Machine-learning estimates, not calculations

diamond cubic Si (space group Fd-3m), first-neighbour pair formed by the O_i defect and one Cu atom in an interstitial position
functional: surrogate HSE06
stabilization energy of the pair in Cu_i(0) + O_i(0) → Cu_i–O_i(0): 0.24 eV

4H-SiC (space group P63mc), nearest-neighbor pair of an O_Si substitution and N at a Si site
functional: ML-predicted HSE06
binding energy, neutral complex from neutral partners: 1.29 eV

polar orthorhombic HfO2, +3 state of diffusing N interstitials
functional: ML-predicted HSE06
activation energy for migration: 1.14 eV

beta-Si3N4, nearest-neighbor pair of a V_N vacancy and arsenic on the nitrogen site
functional: ML-estimated HSE06
pair binding energy for a Fermi level at mid-gap: 1.34 eV

beta-Ga2O3, nearest-neighbour configuration of an extra Ga atom between lattice sites and the Se_O substitutional defect
functional: surrogate HSE06
remark: shallow levels aren't counted
transition level above valence band (+3/+1): 3.58 eV

wurtzite AlN, Be_i defect as a nearest neighbour of a single N interstitial
functional: ML-HSE06
binding energy of the pair in charge state +2: 1 eV

zincite (ZnO), complex of one F atom in an interstitial position and the F_i defect at nearest-neighbour separation
functional: ML-HSE06
energy released by the reaction F_i(0) + F_i(+1) → F_i–F_i(+1): 1.61 eV

low quartz (SiO2), nearest-neighbor pair of a S atom occupying an O site and Be substituting for Si
functional: ML-estimated HSE06
remark: shallow levels aren't counted
thermodynamic charge transition level (-1/-2) from the valence band: 4.65 eV

sapphire (Al2O3), substitutional Br on the O site and substitutional Zr on the Al site on neighbouring sites
functional: ML-predicted HSE06
remark: shallow levels aren't counted
E_C − ε(+2/+1): 2.65 eV

CuAu-I ordered InGaAs2 (space group P-4m2), C on In's site next to Fe on In's site, an ordered alloy
functional: ML-predicted HSE06
complex binding energy, C_In(+1) + Fe_In(0) → C_In–Fe_In(+1): 0.07 eV

zinc-blende GaAs, complex of the Sb_Ga substitutional defect and the K_i defect at nearest-neighbour separation
functional: ML-estimated HSE06
binding energy (positive if they attract) (Fermi level at the valence band's top): -0.63 eV

C (space group Fd-3m), O interstitial carrying total charge 0, diamond-cubic
functional: surrogate r2SCAN
long-range migration barrier: 3.34 eV

monoclinic ZrO2, single Ga atom replacing Zr paired with one Cu atom in an interstitial position at nearest-neighbour distance
functional: estimated HSE06
binding energy (Fermi level at the host's own trapped hole's level): 0.4 eV

bixbyite In2O3, Zn_In-C_i pair
functional: ML-HSE06
binding energy (positive if they attract) (Zn_In(-1) + C_i(+2) → Zn_In–C_i(+1)): 1.87 eV

HfZrO4 (space group Pc), Si in interstitial configuration in charge state 0, ordered ferroelectric
functional: estimated HSE06
diffusion barrier: 1.27 eV

zinc-blende AlAs (space group F-43m), Mg_Al-Re_Al pair
functional: ML-estimated HSE06
remark: shallow levels aren't counted
thermodynamic +1/0 level above the valence band: 0.78 eV

zircon-type HfSiO4, single Mg atom replacing Hf as a nearest neighbour of a single Fe atom replacing Hf
functional: ML-estimated HSE06
complex binding energy, Fe_Hf(+1) + Mg_Hf(+1) → Fe_Hf–Mg_Hf(+2): 0.1 eV

zinc-blende BAs, Sr interstitial in charge state +2
functional: estimated HSE06
migration barrier: 1.86 eV

Y2O3 (space group Ia-3), +2 state of interstitially diffusing Co, bixbyite
functional: ML-predicted r2SCAN
rate-limiting migration barrier: 1.11 eV

C-type Sc2O3, single Li interstitial with Ti substituting for Sc as its nearest neighbour
functional: ML-HSE06
fixed-charge binding energy for Ti_Sc(-1) + Li_i(+1) → Ti_Sc–Li_i(0): 0.71 eV

zinc-blende InP, Mn at a site normally held by In and the S_P substitutional defect side by side
functional: surrogate HSE06
remark: shallow levels aren't counted
+1/0 level below the conduction band minimum: 1.21 eV

zinc-blende GaSb, Cl replacing a Sb atom paired with Ga replacing a Sb atom
functional: ML-estimated HSE06
neutral complex dissociation energy: 1.46 eV

Si2N2O (space group Cmc21), As substituting for N with substitutional Y on the Si site as its nearest neighbour
functional: ML-HSE06
pair binding energy for a Fermi level at mid-gap: 0.06 eV

rutile GeO2 (space group P42/mnm), Sn on Ge's site next to a vacancy of Ge
functional: ML-estimated HSE06
remark: shallow levels aren't counted
E(-2/-3) − E_VBM: 1.82 eV

cubic BN, +1 state of Br_N–V_N pair
functional: surrogate r2SCAN
kinetic barrier to long-range diffusion: 7.67 eV

2H-WS2 (space group P63/mmc), Sb on W's site next to Zr on W's site
functional: estimated HSE06
binding energy for Sb_W(-1) + Zr_W(-2) → Sb_W–Zr_W(-3): -0.94 eV